# ML estimates for known or invented materials

At the ML-r2SCAN+D3 level, melt-quenched amorphous Te-As-Sb (32 at.% As and 16 at.% Sb, balance Te) (remark: a learned potential made the glass) shows a formation energy of 0.08 eV/atom.